ML-DFT-r2SCAN gives Te in dilute solid solution in cubic Pt [Fm-3m] a solution enthalpy referenced to the pure solute element of 0.6 eV. ML-DFT-r2SCAN gives a dilute Pd solute in Zr [P63/mmc] a solution enthalpy referenced to the pure solute element of -0.5 eV. ML-DFT-r2SCAN gives a dilute Fe solute in Rh [Fm-3m] a solution enthalpy referenced to the pure solute element of -0.4 eV. ML-DFT-r2SCAN predicts that a dilute N solute in In [I4/mmm] has a solution enthalpy referenced to the pure solute element of 1.8 eV. ML-DFT-r2SCAN predicts that P in dilute solid solution in hexagonal Hf [P6₃/mmc] has a solution enthalpy referenced to the pure solute element of -0.8 eV. ML-DFT-r2SCAN predicts that Zn in dilute solid solution in cubic Fe [Im-3m] has a solution enthalpy referenced to the pure solute element of 0.3 eV. ML-DFT-r2SCAN gives Al in dilute solid solution in fcc Cu a solution enthalpy referenced to the pure solute element of -0.8 eV. ML-r2SCAN+rVV10 predicts that Nb in dilute solid solution in rhombohedral Sb [R-3m] has a solution enthalpy referenced to the pure solute element of 1.6 eV.